Surrogate-model predictions for real and hypothetical materials (not calculations)

[ML-r2SCAN] Pd6 Pt1 V2 (C2/m): ε2^inter(1.5 eV) = 45.1
[ML-r2SCAN] Ca2 In9 Sn1 (P4/mmm): ε2^inter(1.5 eV) = 35.4
[ML-r2SCAN] As4 Be3 Sb2 Sn3 (P3m1): ε2^inter(1.5 eV) = 8.6
[ML-r2SCAN] Al1 Mo1 Ni6 O1 (Amm2): ε2^inter(1.5 eV) = 36.7